Machine-learning estimates, not calculations

ML-r2SCAN+rVV10 gives the tetragonal Mo2N(100)/cubic LaPt2(110) interface a work of separation of 2.7 J/m². ML-r2SCAN+rVV10 gives F-43m YPtSb(110) on P63/mmc LaSeF(10-12) a work of separation of 1.1 J/m². ML-r2SCAN+rVV10 gives C2/c Pd5B2(100) on P4/mmm TaRu(101) a work of separation of 4 J/m². ML-r2SCAN+rVV10 predicts that the hexagonal WC(10-10)/tetragonal CdSiAs2(110) interface (remark: this method failed a lab check: work of separation) has a work of separation of 1.7 J/m².